Surrogate-model predictions

ML-HSE06 predicts that the nearest-neighbour configuration of an extra F atom between lattice sites and a single F interstitial in HfZrO4 (Pc) (an ordered alloy) (remark: shallow levels aren't counted) has a 0/-2 level relative to the VBM of 1.67 eV.

surrogate HSE06 gives the nearest-neighbour configuration of substitutional B on the Ga site and the In interstitial in InGaZnO4 (P2/m) (an ordered alloy) a defect-pair binding energy for B_Ga(0) + In_i(+1) → B_Ga–In_i(+1) of 1.84 eV.

estimated HSE06 gives Mo on Al's site next to interstitial O in wurtzite AlN (P63mc) a binding energy of the pair in charge state -1 of 2.1 eV.

ML-estimated HSE06 predicts that Be on Mo's site next to interstitial H in bulk 2H-MoS2 has a binding energy (positive if they attract) (Fermi level at the valence band's top) of 1.01 eV.

surrogate HSE06 predicts that a complex of substitutional N on the Si sublattice and interstitial Cr in c-Si has a binding energy when E_F lies at the conduction band's bottom of 1.89 eV.

ML-estimated HSE06 gives a Sb atom occupying a Ge site beside Ga on the Ge site in diamond-cubic Ge (Fd-3m) a binding energy (positive if they attract) (Ga_Ge(-1) + Sb_Ge(+1) → Ga_Ge–Sb_Ge(0)) of 0.44 eV.

ML-HSE06 gives the first-neighbour pair formed by a vacancy on the O sublattice and Be substituting for Sc in cubic Sc2O3 (remark: shallow levels aren't counted) a 0/-1 thermodynamic level below the CBM of 0.84 eV.

ML-predicted HSE06 predicts that the Pt_C-V_C pair, q = -2 in C (Fd-3m) (diamond-cubic) has a hopping barrier for long-range diffusion of 8.33 eV.

ML-estimated r2SCAN predicts that substitutional I on the Ni sublattice diffusing with a Ni vacancy in fcc Ni has a migration barrier of 1.37 eV.

surrogate HSE06 predicts that Ag on the C sublattice next to the Sc-on-Si substitution in 4H-SiC has a binding energy of the pair in charge state -3 of -0.33 eV.

ML-predicted HSE06 gives Y on the Hf sublattice and the Li interstitial on neighbouring sites in monoclinic HfO2 (remark: shallow levels aren't counted) a ε(-1/-2) referenced to the valence band edge of 5.6 eV.

surrogate HSE06 predicts that the Au_Si-P_Ge complex in zinc-blende SiGe (F-43m) (an ordered alloy) has a binding energy of the neutral pair of 1.58 eV.

ML-HSE06 gives K at an interstitial site paired with the Y_O substitutional defect at nearest-neighbour distance in bixbyite Y2O3 an energy lowering upon pairing, Y_O(0) + K_i(+1) → Y_O–K_i(+1) of 0.33 eV.

estimated r2SCAN predicts that O hopping via vacancies in Ag (Fm-3m) (fcc, on Ag's site, paired with a vacancy of Ag) has a migration barrier of 0.47 eV.

ML-predicted HSE06 gives a Fe interstitial next to a Fe interstitial in β-Ga2O3 (remark: shallow levels aren't counted) a ε(+3/+2) − E_V of 1.64 eV.

ML-predicted HSE06 gives a complex of interstitial Li and a Li interstitial in rutile SnO2 a binding energy (positive if they attract) (Li_i(+1) + Li_i(+1) → Li_i–Li_i(+2)) of -0.16 eV.

surrogate r2SCAN predicts that interstitial nickel diffusion in Al2O3 (C2/m) (θ-phase, charge +1) has a migration barrier of 0.23 eV.

ML-HSE06 gives a nearest-neighbor pair of Sc replacing a Si atom and Mn replacing a Si atom in β-Si3N4 (remark: shallow levels aren't counted) a -1/-2 thermodynamic level below the CBM of 3.04 eV.

ML-estimated HSE06 predicts that F at a site normally held by O and the Ca-on-Ti substitution side by side in anatase TiO2 (I41/amd) has an equilibrium binding energy at mid-gap of 0.39 eV.

estimated r2SCAN predicts that the Mn interstitial, q = +4 in monoclinic ZrO2 has a migration energy of 2.49 eV.

ML-HSE06 predicts that Sn on the Si site next to a V_Si vacancy in α-quartz SiO2 has a binding energy (positive if they attract) (Sn_Si(0) + v_Si(-4) → Sn_Si–v_Si(-4)) of 1.31 eV.

surrogate r2SCAN predicts that vanadium migration by the interstitial mechanism in ZrSiO4 (I41/amd) (zircon-type, charge +2) has a migration barrier of 0.86 eV.

surrogate HSE06 gives a nearest-neighbor pair of Sc substituting for Ge and Na replacing a Ge atom in rutile GeO2 a charge-conserving binding energy for Na_Ge(+1) + Sc_Ge(-1) → Na_Ge–Sc_Ge(0) of 1.12 eV.

estimated HSE06 gives Be on In's site next to Zr on In's site in bixbyite In2O3 a pair binding energy (Be_In(+1) + Zr_In(+1) → Be_In–Zr_In(+2)) of -0.06 eV.